amorphous 84.8ZnO-10.5SnO2-4.7Ga2O3 (mol%); ML-DFT (r2SCAN) (remark: a learned potential made the glass); static dielectric constant: 12.9
BiLi3O3 (R-3); ML-DFT (r2SCAN); static relative permittivity: 12.0
CoFe2O10V2Zn (Pmn21); ML-r²SCAN+rVV10; formation energy: -1.98 eV per atom
GeHfSb6Te12 (P3m1), (01-12) slab; ML-r²SCAN+rVV10; γ_surf: 0.39 J/m^2
Si(111) covered by CoAl; ML-DFT (r2SCAN); specific interface energy γ_i: 0.71 J/m^2
ZnO(000-1) covered by OsB2; ML-DFT (r2SCAN); specific interface energy γ_i: 0.85 J/m^2
Sr(BrO3)2 (Pa-3), interstitial O; ML-r²SCAN with HSE06 band edges (remark: further charges may be stable); (+/0) charge transition level above the VBM: 1.70 eV
PtRh/a-HfO2 stack; ML-DFT (r2SCAN) (remark: a learned potential made the glass; this method failed a lab check); effective gate work function φ_m,eff: 4.94 eV
rhombohedral Sr2NI(10-14) deposited on cubic TiCoSb(110); ML-r²SCAN+rVV10 (remark: this method failed a lab check); interfacial work of separation: 1.19 J/m^2
AlLa3O6 (Cmc21); ML-HSE06, on the structure from r²SCAN; high-frequency dielectric constant: 3.65
LiCuHgHfO4 (P2/c); ML-r²SCAN+U+rVV10, with HSE06's ε∞; static relative permittivity: 11.9
AgAsIn2S2 (I-4m2), Al at the In position (Al(In)); ML-hybrid DFT (HSE06) (remark: further charges may be stable); acceptor ionization energy (0/-): 1.24 eV